orthorhombic Cu3ScSe4 [Pmn21]; ML-DFT-r2SCAN; product of electrical resistivity ρ and carrier mean free path λ 23 ×10⁻¹⁶ Ω m²
cubic AsCr3Fe3Ru7 [Fm-3m]; ML-DFT-r2SCAN; product of electrical resistivity ρ and carrier mean free path λ 17 ×10⁻¹⁶ Ω m²
cubic InIrPtZr [F-43m]; ML-DFT-r2SCAN; product of electrical resistivity ρ and carrier mean free path λ 12 ×10⁻¹⁶ Ω m²
cubic AgNi4S8 [F-43m]; ML-DFT-r2SCAN; product of electrical resistivity ρ and carrier mean free path λ 31 ×10⁻¹⁶ Ω m²
Ba3AgIn [Cmcm]; ML-r²SCAN+rVV10; product of electrical resistivity ρ and carrier mean free path λ 31 ×10⁻¹⁶ Ω m²
Cu2MoGe2 [Cmc21]; ML-DFT-r2SCAN; product of electrical resistivity ρ and carrier mean free path λ 25 ×10⁻¹⁶ Ω m²
hexagonal Co4La7Ni2Rh4 [P-6m2]; ML-DFT-r2SCAN; product of electrical resistivity ρ and carrier mean free path λ 38 ×10⁻¹⁶ Ω m²
monoclinic ScTc9Ti2W4 [P2]; ML-DFT-r2SCAN; product of electrical resistivity ρ and carrier mean free path λ 16 ×10⁻¹⁶ Ω m²
Mg4Zn12Ga4Co5Ni15 [Cmmm]; ML-DFT-r2SCAN; product of electrical resistivity ρ and carrier mean free path λ 17 ×10⁻¹⁶ Ω m²
Mg2Ga [Cmcm]; ML-DFT-r2SCAN; product of electrical resistivity ρ and carrier mean free path λ 10 ×10⁻¹⁶ Ω m²
monoclinic C2OS3Sc6 [C2/m]; ML-DFT-r2SCAN; product of electrical resistivity ρ and carrier mean free path λ 18 ×10⁻¹⁶ Ω m²
hexagonal AlRhZr [P-62m]; ML-DFT-r2SCAN; product of electrical resistivity ρ and carrier mean free path λ 17 ×10⁻¹⁶ Ω m²
Tm3FeB6C8 [P4/mbm]; ML-DFT-r2SCAN; product of electrical resistivity ρ and carrier mean free path λ 36 ×10⁻¹⁶ Ω m²
Pd2SnTe3 [P-3m1]; ML-r²SCAN+rVV10; product of electrical resistivity ρ and carrier mean free path λ 17 ×10⁻¹⁶ Ω m²
Li3Zn4F12 [Im-3]; ML-DFT-r2SCAN; product of electrical resistivity ρ and carrier mean free path λ 43 ×10⁻¹⁶ Ω m²
monoclinic IrNi2Pd2Rh4 [C2/m]; ML-DFT-r2SCAN; product of electrical resistivity ρ and carrier mean free path λ 8 ×10⁻¹⁶ Ω m²